Machine-learning estimates, not calculations

{"compound": "hexagonal TiB2(10-11) deposited on bct In(001)", "method": "surrogate r2SCAN+rVV10", "work of separation [J/m²]": 1.78}
{"compound": "cubic TbHg(100) deposited on hexagonal Ti2InN(0001)", "method": "surrogate r2SCAN+rVV10", "work of separation [J/m²]": 3.27}
{"compound": "monoclinic PaOBr3(10-1) deposited on tetragonal AgAlS2(110)", "method": "surrogate r2SCAN+rVV10", "work of separation [J/m²]": 0.32}
{"compound": "cubic VH2(111) deposited on B3 AlSb(111)B", "method": "surrogate r2SCAN+rVV10", "remark": "this method failed a lab check: work of separation", "work of separation [J/m²]": 0.87}
{"compound": "hexagonal ZrB2(0001) deposited on orthorhombic LaRhO3(110)", "method": "surrogate r2SCAN+rVV10", "remark": "this method failed a lab check: work of separation", "work of separation [J/m²]": 4.65}
{"compound": "cubic HfO2(111) deposited on rhombohedral BaGeF6(11-20)", "method": "surrogate r2SCAN+rVV10", "work of separation [J/m²]": 0.67}
{"compound": "rhombohedral RbTmS2(0001) deposited on hexagonal ScAl3C3(0001)", "method": "surrogate r2SCAN+rVV10", "work of separation [J/m²]": 0.44}
{"compound": "cubic YB6(110) deposited on tetragonal Cu2ZnSiTe4(110)", "method": "surrogate r2SCAN+rVV10", "remark": "this method failed a lab check: work of separation", "work of separation [J/m²]": 1.36}
{"compound": "TiSi2(021) [Cmcm] deposited on cubic Rb2S(110)", "method": "surrogate r2SCAN+rVV10", "remark": "this method failed a lab check: work of separation", "work of separation [J/m²]": 0.75}
{"compound": "hexagonal TaSi2(10-10) deposited on cubic LaSn3(100)", "method": "surrogate r2SCAN+rVV10", "work of separation [J/m²]": 2.2}
{"compound": "trigonal Rb2PtC2(11-20) deposited on rhombohedral CaCN2(01-12)", "method": "surrogate r2SCAN+rVV10", "work of separation [J/m²]": 0.52}
{"compound": "orthorhombic Cu3Ge(001) deposited on orthorhombic In4Se3(100)", "method": "surrogate r2SCAN+rVV10", "remark": "this method failed a lab check: work of separation", "work of separation [J/m²]": 1.37}
{"compound": "tetragonal Y2BiO2(001) deposited on anti-ThCr2Si2-type Gd2BiO2(101)", "method": "surrogate r2SCAN+rVV10", "work of separation [J/m²]": 1.92}
{"compound": "rhombohedral RbHoO2(10-14) deposited on orthorhombic Sr2SnS4(010)", "method": "surrogate r2SCAN+rVV10", "work of separation [J/m²]": 0.76}
{"compound": "hexagonal Co(10-10) deposited on Pu2C3-type Y2C3(100)", "method": "surrogate r2SCAN+rVV10", "work of separation [J/m²]": 2.56}
{"compound": "rhombohedral BiAlO3(11-20) deposited on cubic ScAuSn(110)", "method": "surrogate r2SCAN+rVV10", "work of separation [J/m²]": 2.22}
{"compound": "body-centered cubic W(110) deposited on tetragonal TiH2(112)", "method": "surrogate r2SCAN+rVV10", "work of separation [J/m²]": 3.33}
{"compound": "hexagonal Zr(10-11) deposited on monoclinic Pt3Si(10-1)", "method": "surrogate r2SCAN+rVV10", "work of separation [J/m²]": 4.66}
{"compound": "monoclinic LuNbO4(010) deposited on trigonal CaZn2P2(0001)", "method": "surrogate r2SCAN+rVV10", "work of separation [J/m²]": 0.6}
{"compound": "Fm-3m Au(111) on R-3m Sr2NI(11-20)", "method": "surrogate r2SCAN+rVV10", "remark": "this method failed a lab check: work of separation", "work of separation [J/m²]": 1.09}
{"compound": "cubic LaRh2(110) deposited on hexagonal FeSn(10-10)", "method": "surrogate r2SCAN+rVV10", "work of separation [J/m²]": 2.77}
{"compound": "Cmcm NbB(111) on Pnma PtSi(100)", "method": "surrogate r2SCAN+rVV10", "work of separation [J/m²]": 3.62}
{"compound": "tetragonal CoSn2(110) deposited on tetragonal MoSi2(001)", "method": "surrogate r2SCAN+rVV10", "work of separation [J/m²]": 2.39}
{"compound": "tetragonal LaCuOSe(102) deposited on cubic CuI(110)", "method": "surrogate r2SCAN+rVV10", "work of separation [J/m²]": 0.57}